## Zr2Pd on InGaAs2(110)
ML-r²SCAN with HSE06 band edges results
remark: this method failed a lab check
φBn: -0.2 eV

## cubic BeS(110)/monoclinic MgGeO3(110) stack
ML-r²SCAN+rVV10 results
remark: this method failed a lab check
work of interfacial separation: 0.8 J m-2

## FeK2GeO4 (I-4, no. 82)
ML-PBEsol+U results
optical dielectric constant: 3.3

## cubic BaMoO3(110)/orthorhombic HfGeTe4(010) stack
ML-r²SCAN+rVV10 results
remark: this method failed a lab check
work of interfacial separation: 0.5 J m-2